Values estimated by a neural network for possibly hypothetical materials (not first-principles results).

Compound  Method  Schottky barrier Φ_n [eV]
TiO2(101) (anatase type) covered by Cu(001)  ML-r²SCAN+rVV10 with HSE06 band edges  0.13
Co(0001) on SiO2(0001) (quartz structure)  ML-r²SCAN+rVV10 with HSE06 band edges  2.85
Sr-terminated orthorhombic perovskite-type SrSnO3(010) covered by K(110)  ML-r²SCAN+rVV10 with HSE06 band edges  0.01
scheelite-type BaWO4(001) covered by Cu(001)  ML-r²SCAN+rVV10 with HSE06 band edges  1.86